Estimates for ideal, clean interfaces

P63/mmc Mg(0001) on Fm-3m Mg2Sn(110) | estimated r2SCAN+rVV10 (remark: this method failed a lab check: work of separation) | work of interfacial separation 1.02 J/m2
LuPd(100) [Pm3̄m] on TbN(100) [Fm3̄m] | estimated r2SCAN+rVV10 (remark: this method failed a lab check: work of separation) | work of interfacial separation 2.68 J/m2
MgCu₂(110) [Fd3̄m] on Cu(110) [Fm3̄m] | estimated r2SCAN+rVV10 | work of interfacial separation 3.57 J/m2
NdGa₂(0001) [P6/mmm] on ZrSi₂(010) [Cmcm] | estimated r2SCAN+rVV10 | work of interfacial separation 3.25 J/m2
Fm-3m Cu(100) on P63mc MgTe(11-20) | estimated r2SCAN+rVV10 (remark: this method failed a lab check: work of separation) | work of interfacial separation 1.09 J/m2
I4/mcm Co2B(110) on Pbam Ti9Se2(100) | estimated r2SCAN+rVV10 | work of interfacial separation 5.02 J/m2
ZrTe(101̄0) [P6̄m2] on Ba₂BiSbO₆(112̄0) [R3̄] | estimated r2SCAN+rVV10 (remark: this method failed a lab check: work of separation) | work of interfacial separation 0.43 J/m2
baddeleyite-type ZrO₂(001)–Tl(0001) interface | estimated r2SCAN+rVV10 (remark: this method failed a lab check: a work of adhesion's change between two substrates) | work of separation (WoS) 0.49 J/m2
TiAl(001) [P4/mmm] on Ir₃Si₄(100) [Pnma] | estimated r2SCAN+rVV10 | work of interfacial separation 4.45 J/m2
Fm-3m ZrB12(100) on Im-3m Ta(100) | estimated r2SCAN+rVV10 | work of interfacial separation 5.49 J/m2
Cu(100) [Fm3̄m] on W₂B(211) [I4/mcm] | estimated r2SCAN+rVV10 | work of interfacial separation 3.88 J/m2
Na₃OCl(100) [Pm3̄m] on NaF(100) [Fm3̄m] | estimated r2SCAN+rVV10 | work of interfacial separation 0.76 J/m2
Hf(101̄1) [P6₃/mmc] on Ti₂O₃(112̄0) [R3̄c] | estimated r2SCAN+rVV10 | work of interfacial separation 3.01 J/m2
NiB(111) [Cmcm] on Si(111) [Fd3̄m] | estimated r2SCAN+rVV10 (remark: this method failed a lab check: work of separation) | work of interfacial separation 2.51 J/m2
W₂C(010) [Pbcn] on Ag₄SiO₄(110) [P4₂/n] | estimated r2SCAN+rVV10 (remark: this method failed a lab check: work of separation) | work of interfacial separation 2.86 J/m2
YbPd(110) [Pm3̄m] on CuS(0001) [P6₃/mmc] | estimated r2SCAN+rVV10 | work of interfacial separation 2.47 J/m2